Ta2TiSn2PbS6 (P4/nmm, no. 129), tantalum–tin anti-site defect pair, charge: 0 by ML-r²SCAN -> close anti-site pair energy 3.29 eV
hexagonal vanadium aluminum carbide (0001)/zircon-type gadolinium vanadate (100) interface by ML-r²SCAN+rVV10 (remark: this method failed a lab check) -> W_sep 2.25 J m⁻²